Every entry in this file is a machine-learned estimate of what the listed functional would return, not a calculated or measured result. Some random noise has been added.

Here the defect-pair binding energy (all species neutral, positive for attraction) for the P-on-Ti substitution adjacent to one Ca atom in place of a host Ti atom in TiO2 (P42/mnm) is given by ML-predicted HSE06 as 3.44 eV.
The neutral-pair binding energy that ML-predicted HSE06 assigns to Ta at an interstitial site in the first coordination shell of one Se atom in place of a host O atom in crystalline InGaZnO4, with Ga and Zn ordered in rows is -0.4 eV.
As for P occupying one W site in the first coordination shell of a single Cd atom replacing W in monolayer WS2, the binding energy (drop in energy from two distant neutral defects to one neutral pair) with ML-predicted HSE06 comes out at 1.7 eV.
ML-predicted HSE06 puts the pair stabilization energy (energy saved by combining two neutral defects into a neutral complex) for bixbyite Y2O3 with Te occupying one O site sitting right next to a vacant O site at 1.0 eV.
This section concerns ZrO2 (P21/c) with a single Ni interstitial sitting right next to Se substituting for O, whose complex binding energy (sum of the two neutral formation energies minus that of the neutral pair) in ML-predicted HSE06 is -0.7 eV.
At the ML-predicted HSE06 level, the defect-pair binding energy for the O vacancy with one Ni atom in place of a host Y atom as its nearest neighbour in Y2O3 (Ia-3) (remark: all defects neutral) is about 2.5 eV.
We report the ML-predicted HSE06 pair binding energy for one Ta atom in an interstitial position and a single Ti atom replacing In on neighbouring sites in zinc-blende InP (remark: all defects neutral) as 1.3 eV.
Within the ML-predicted HSE06 approximation, the complex binding energy (sum of the two neutral formation energies minus that of the neutral pair) for the nearest-neighbour configuration of Cr at an interstitial site and Zr substituting for Ti in TiO2 (P42/mnm) takes the value about 0.57 eV.
What does ML-predicted HSE06 give for the defect-defect binding energy of the F_O substitutional defect and a single Zr interstitial side by side in SnO (remark: all defects neutral)? about 0.15 eV.
The neutral complex binding energy that ML-predicted HSE06 assigns to the H-on-O substitution in the first coordination shell of an extra Pd atom between lattice sites in MgO is about 6.5 eV.
Using ML-predicted HSE06, we find that the pair binding energy (neutral charge states, negative if unbound) for one P atom in place of a host O atom next to Br substituting for O in polar orthorhombic HfO2 is 3.5 eV.
For the Mn_i defect next to a single Ta atom replacing Ga in Ga2O3, we find the ML-predicted HSE06 binding energy (drop in energy from two distant neutral defects to one neutral pair) to be -0.03 eV.
Using ML-predicted HSE06, we find that the binding energy (drop in energy from two distant neutral defects to one neutral pair) for a complex of the Sc-on-W substitution and one Si atom in place of a host W atom at nearest-neighbour separation in monolayer WSe2 is about 1.0 eV.
For the binding energy of a complex of the Nb-on-Ga substitution and a single H atom replacing Sb at nearest-neighbour separation in zinc-blende GaSb (remark: all defects neutral), ML-predicted HSE06 yields 1.8 eV.
